ML estimates for possibly hypothetical materials.

ML-r²SCAN+D4 gives the (11-28) surface of La3Hf12C6Se3S8 (space group P-6m2) a surface formation energy of 1.39 J/m2.